{"compound": "HfN on SiGe(110)", "method": "ML-r²SCAN", "interface energy [J/m²]": 1.41}
{"compound": "V3Ge on Si(100), with segregated Pt", "method": "ML-r²SCAN", "interface energy [J/m²]": 0.45}
{"compound": "Hf5Si3 on AlP(110)", "method": "ML-r²SCAN", "interface energy [J/m²]": 0.80}
{"compound": "CuAl on Si(110)", "method": "ML-r²SCAN", "interface energy [J/m²]": 1.17}